ML-r2SCAN+rVV10 with HSE06 band edges gives the Ni (100)/GaSe monolayer contact (remark: this method failed a lab check) an n-type SBH of 0.94 eV. ML-r2SCAN+rVV10 with HSE06 band edges gives the Re (10-10)/MoTe2 monolayer contact (remark: this method failed a lab check) an n-type SBH of 0.69 eV.